Surrogate-model predictions

A vanadium interstitial defect paired with sulfur substituting for carbon in 4H-SiC was studied in ML-estimated HSE06 hybrid DFT (remark: shallow levels aren't counted), where its (4+/3+) defect level above the top of the valence band equals 0.54 eV.

Within surrogate HSE06, an extra Cr atom between lattice sites adjacent to the Cl interstitial in diamond cubic Si in Fd-3m (remark: shallow levels aren't counted) is found to have a +2/+1 charge-state transition energy above the VBM of 0.28 eV.

Within ML-predicted HSE06, the Sc_Zn substitutional defect with one N atom in place of a host O atom as its nearest neighbour in B4 ZnO is found to have a binding energy (positive if they attract) (N_O(-1) + Sc_Zn(+1) → N_O–Sc_Zn(0)) of 0.75 eV.

Within surrogate HSE06, one Ge atom in place of a host Si atom paired with the Ca_Si substitutional defect at nearest-neighbour distance in α-quartz SiO2 is found to have a fixed-charge binding energy for Ca_Si(+1) + Ge_Si(0) → Ca_Si–Ge_Si(+1) of 0.39 eV.

Within surrogate HSE06, O on the N site next to Ti replacing a Si atom in sinoite (Si2N2O) is found to have a neutral binding energy of 2.22 eV.

Within ML-estimated r2SCAN, the +2 state of the Sr interstitial in zinc-blende GaP is found to have a migration barrier of 1.41 eV.

Y migration by the vacancy mechanism in ZnTe in F-43m (zinc-blende, on Zn's site, paired with a vacancy of Zn, charge -1) was studied in estimated r2SCAN, where its long-range migration barrier equals 1.48 eV.

A nearest-neighbor pair of a beryllium atom at an interstitial site and silicon in place of one boron atom in c-BN was studied in estimated HSE06 (remark: shallow levels aren't counted), where its E(+3/+1) − E_VBM equals 2.92 eV.

A nearest-neighbor pair of a Se atom occupying a N site and C at a Ga site in wurtzite GaN in P63mc was studied in ML-predicted HSE06, where its binding energy with the Fermi level at mid-gap equals 0.55 eV.

The O vacancy next to interstitial Cr in monoclinic HfO2 in P21/c was studied in surrogate HSE06 (remark: shallow levels aren't counted), where its 0/-1 level, VBM-referenced equals 4.91 eV.

Within ML-HSE06, Ge on the Al sublattice directly beside an interstitial N atom in alpha-Al2O3 is found to have a binding energy of the complex formed via Ge_Al(+1) + N_i(+2) → Ge_Al–N_i(+3) of -0.8 eV.

Within ML-HSE06, the Mn_Mo substitutional defect immediately neighbouring an extra O atom between lattice sites in 2H-MoS2 in P63/mmc (remark: shallow levels aren't counted) is found to have a ε(+1/0) referenced to the valence band edge of 0.41 eV.